The following values are all machine-learning estimates of the named functional's results, rather than calculations or measurements. Some random noise has been added.

Turning to Cr on La's site next to interstitial Zn in hexagonal La2O3 (P-3m1), the ML-DFT-HSE06 binding energy (positive if they attract) (between neutral defects) amounts to about 2.0 eV.
For a system consisting of the P–Se complex (PGe–SeGe) in diamond-cubic germanium, the ML-DFT-HSE06 binding energy (positive if they attract) (between neutral defects) is 1.2 eV.
Estimated segregation energy (minimum dopant energy over interface sites minus its energy within the semiconductor) for a substitutional Sn atom located at the germanium(111)/lithium boundary (remark: an idealized interface) (ML-DFT-r2SCAN): -0.4 eV.
For the relaxed work of separation (cost per unit area of detaching the film, with the impurity on the more favourable face) for titanium nitride (001)/ε-TaN-structured tantalum nitride (11-20) with H at 0.19 monolayer coverage between film and substrate (remark: not checked against measurements), the ML-DFT-r2SCAN value is about 0.3 J m-2.
For the rhodium(111)-on-calcium carbonate (10-14) interface carrying 3.7 atoms of Ti per square nanometre (remark: not checked against measurements), we find the ML-DFT-r2SCAN relaxed separation work (lower of the values for leaving the impurity on the film or on the substrate) to be 1.12 J m-2.
This section concerns the Pd_i–Fe_Si complex in 4H-silicon carbide, whose binding energy E_b (> 0 is attractive) for neutral pair from neutral constituents in ML-DFT-HSE06 is 3.97 eV.
The value we adopt for the ML-DFT-HSE06 association energy (neutral defects, positive means attraction) of Si substituting for Hf adjacent to the Nb interstitial in monoclinic hafnium oxide is 3.2 eV.
For a system consisting of the B–Pd complex (B_{i}–Pd_{Ge}) in zinc-blende Si0.5Ge0.5 (No. 216, alloy with ordered site occupancy), the ML-DFT-HSE06 binding energy (positive if they attract) (between neutral defects) is 2.9 eV.
What does ML-DFT-HSE06 give for the trap binding energy (last interstitial only, all species neutral, positive if trapped) of the defect in diamond-cubic Ge (Fd-3m) made by adding Ag at an interstitial site to a vacancy decorated with one B on adjacent substitutional sites? 4.25 eV.
The value we adopt for the ML-DFT-HSE06 binding energy (isolated defects minus complex) for neutral defects of a zirconium–sodium defect pair (Zr_{Ge}–Na_{i}) in α-Ge is 0.6 eV.
With ML-DFT-HSE06, the binding energy (neutral pair from neutral constituents, > 0 is attractive) for Br on Si's site next to interstitial Co in diamond cubic Si (Fd-3m) is 1.6 eV.
What does ML-DFT-HSE06 give for the binding energy (positive if they attract) (between neutral defects) of the barium–strontium complex (Ba(Si)–Sr(Ge)) in zinc-blende SiGe (alloy with ordered site occupancy)? about 2.3 eV.
Going by ML-DFT-r2SCAN, the interface segregation energy for an extra Al atom between lattice sites where nickel disilicide meets germanium(110) (remark: an idealized interface) should be about -1.9 eV.
In the ML-r2SCAN+rVV10 description of a film of tantalum(110) on baddeleyite-structured hafnium oxide (001) with 5.1 atoms/nm² of S at the interface (remark: this method failed a lab check: a work of adhesion's change between two substrates), the film-substrate work of separation (including relaxation, with the impurity remaining on the surface where it is more stable) is 1.0 J m-2.
The table lists the ML-DFT-HSE06 binding energy of the added interstitial for a vacant site bordered by two C in substitutional positions in α-Ge after capturing one Al atom in an interstitial position (remark: all defects neutral) as about 6.07 eV.
For reference, the ML-DFT-r2SCAN segregation energy per atom (most stable interface position minus a position inside the semiconductor) for one Pd atom in an interstitial position at the interface of V3B2 (relaxed from COD 1510850) on silicon(001) (remark: an idealized interface) is -1.94 eV.
Method: ML-r2SCAN+rVV10; property: relaxed adhesion energy (work per area to split the interface, minimized over which surface keeps the impurity); structure: copper(001) on α-cristobalite-structured silica(101) with Si at an areal density of 9.8 nm^-2 where the two meet (remark: this method failed a lab check: a work of adhesion's change between two substrates); value: 0.4 J m-2.
